Predictions of a model fitted to DFT for known or invented materials (not first-principles results):

When the (0001) surface of La2Pd5Au12 (R-3m) is calculated with an ML model of the study of adsorption in HSE06+D4 (starting from r²SCAN's structures), the HSE06-D4 E_ad of H is -0.4 eV.
We ran ML-HSE06 hybrid DFT on a Mg_Ga center in ZnGa2SiAs4 (#121) (remark: further charges may be stable) and found that its transition level ε(0/−) measured from the VBM is 0.0 eV.
When a film of VPd3 on 6H-SiC(000-1) is calculated with ML-r2SCAN meta-GGA, the interfacial energy is 0.9 J m⁻².
We ran ML-r2SCAN meta-GGA on GaNi2Rh3 (#65) and found that its estimated band gap E_g is 0.0 eV.
We ran ML-r²SCAN with HSE06's shift on amorphous Si0.76Mg0.24O0.844N0.611 (remark: a learned potential made the glass; this method failed a lab check) and found that its estimated optical band gap (Tauc) is 5.2 eV.
When La2TiO5 (#14) is calculated with ML-r2SCAN meta-GGA (remark: without LO-TO splitting), the highest phonon wavenumber at q = 0 (without LO–TO splitting) is 839 cm⁻¹.
When a film of TiCr2 on H-terminated diamond(100) is calculated with ML-r2SCAN meta-GGA, the interfacial energy is 2.9 J m⁻².
When a film of HfH2 on AlP(110) is calculated with ML-r2SCAN meta-GGA, the interfacial energy is 1.0 J m⁻².